Estimates for ideal, clean interfaces

We ran ML-predicted r²SCAN+rVV10 on tetragonal Ti5Te4(110) on top of tetragonal CrO2(100) and found that its interface separation energy is 1.78 J m⁻².
We ran ML-predicted r²SCAN+rVV10 on tetragonal TlInSe2(100) on top of hexagonal SrAgP(10-10) and found that its interface separation energy is 0.68 J m⁻².
We ran ML-predicted r²SCAN+rVV10 on cubic TiN(100) on top of rhombohedral RbTbS2(10-14) (remark: this method failed a lab check: work of separation) and found that its interface separation energy is 0.69 J m⁻².
We ran ML-predicted r²SCAN+rVV10 on tetragonal Zr3Te(101) on top of cubic CoAl(110) and found that its interface separation energy is 2.68 J m⁻².
We ran ML-predicted r²SCAN+rVV10 on fcc Cu(111) on top of cubic SrN2O6(111) (remark: this method failed a lab check: work of separation) and found that its interface separation energy is 0.46 J m⁻².
We ran ML-predicted r²SCAN+rVV10 on pyrochlore Bi2Ir2O7(110) on top of monoclinic La2SiO5(100) (remark: this method failed a lab check: work of separation) and found that its interface separation energy is 1.08 J m⁻².
We ran ML-predicted r²SCAN+rVV10 on Chevrel-phase Mo3Te4(01-12) on top of tetragonal LaCuOSe(102) (remark: this method failed a lab check: work of separation) and found that its interface separation energy is 0.5 J m⁻².
We ran ML-predicted r²SCAN+rVV10 on tetragonal Sn(101) on top of monoclinic TaSb2(10-1) and found that its interface separation energy is 0.95 J m⁻².
We ran ML-predicted r²SCAN+rVV10 on tetragonal Sn(110) on top of cubic RbCl(100) (remark: this method failed a lab check: work of separation) and found that its interface separation energy is 0.22 J m⁻².
We ran ML-predicted r²SCAN+rVV10 on R-3 SbI3(01-12) on C2/m As2Te3(001) and found that its interface separation energy is 0.24 J m⁻².
When Pbcn W2C(010) on I-4 Ti3Ge(110) is calculated with ML-predicted r²SCAN+rVV10, the interface separation energy is 5.7 J m⁻².
We ran ML-predicted r²SCAN+rVV10 on monoclinic Pt5Se4(001) on top of orthorhombic CuSe2(001) and found that its interface separation energy is 0.71 J m⁻².
When orthorhombic YGe3(001) on top of hexagonal Ti2AlC(0001) is calculated with ML-predicted r²SCAN+rVV10, the interface separation energy is 3.51 J m⁻².
When Mg(0001) on Sc-ended aluminium diboride-type ScB2(0001) is calculated with ML-predicted r²SCAN+rVV10 (remark: this method has passed no lab check, and failed one on pairs that react), the work of interfacial separation per unit area is 1.93 J m⁻².
When cubic FeCo(110) on top of cubic BP(110) is calculated with ML-predicted r²SCAN+rVV10 (remark: this method failed a lab check: work of separation), the interface separation energy is 3.27 J m⁻².
When tetragonal CuAu(001) on top of cubic CoSi(100) is calculated with ML-predicted r²SCAN+rVV10, the interface separation energy is 3.34 J m⁻².
We ran ML-predicted r²SCAN+rVV10 on Ag(111) on BaO-ended cubic perovskite-type BaTiO3(001) (remark: this method failed a lab check: a work of adhesion's change between two substrates) and found that its work of interfacial separation per unit area is 0.61 J m⁻².
When cubic TaIr3(110) on top of cubic Pd3Sn(111) is calculated with ML-predicted r²SCAN+rVV10, the interface separation energy is 3.7 J m⁻².
We ran ML-predicted r²SCAN+rVV10 on Pd(111) on rutile-type MgF2(100) (remark: this method failed a lab check: a work of adhesion's change between two substrates) and found that its work of interfacial separation per unit area is 0.48 J m⁻².
When hexagonal Dy(10-10) on top of monoclinic Al2O3(100) is calculated with ML-predicted r²SCAN+rVV10 (remark: this method failed a lab check: work of separation), the interface separation energy is 1.26 J m⁻².
We ran ML-predicted r²SCAN+rVV10 on hexagonal AuSn(10-11) on top of cubic NiMnSb(100) and found that its interface separation energy is 2.38 J m⁻².
When tetragonal CuAu(110) on top of tetragonal Hf2Ge(211) is calculated with ML-predicted r²SCAN+rVV10, the interface separation energy is 3.26 J m⁻².
We ran ML-predicted r²SCAN+rVV10 on hexagonal BN(0001) on top of cubic AgBr(100) and found that its interface separation energy is 0.34 J m⁻².
We ran ML-predicted r²SCAN+rVV10 on Pm-3m LaB6(111) on P-3m1 MgBe2N2(0001) (remark: this method failed a lab check: work of separation) and found that its interface separation energy is 1.22 J m⁻².
We ran ML-predicted r²SCAN+rVV10 on hexagonal Pm(0001) on top of hcp Er(0001) and found that its interface separation energy is 2.25 J m⁻².
When I4/mcm Mo5Ge3(100) on Pnma TiSi(210) is calculated with ML-predicted r²SCAN+rVV10, the interface separation energy is 2.3 J m⁻².
We ran ML-predicted r²SCAN+rVV10 on NaCl-type TbAs(100) on top of cubic SrHg(111) and found that its interface separation energy is 1.14 J m⁻².
When A15 Nb3Au(100) on top of rhombohedral Sr2NBr(10-14) is calculated with ML-predicted r²SCAN+rVV10 (remark: this method failed a lab check: work of separation), the interface separation energy is 1.57 J m⁻².
We ran ML-predicted r²SCAN+rVV10 on tetragonal Ba2Nb5O9(001) on top of L12-ordered CuAu3(111) and found that its interface separation energy is 1.63 J m⁻².
We ran ML-predicted r²SCAN+rVV10 on cubic PtSn2(111) on top of cubic LaRh2(100) and found that its interface separation energy is 2.45 J m⁻².
When cubic ErAuSn(110) on top of tetragonal CuInSe2(110) is calculated with ML-predicted r²SCAN+rVV10, the interface separation energy is 1.48 J m⁻².
When tetragonal MoSi2(101) on top of cubic SrSe(100) is calculated with ML-predicted r²SCAN+rVV10 (remark: this method failed a lab check: work of separation), the interface separation energy is 0.8 J m⁻².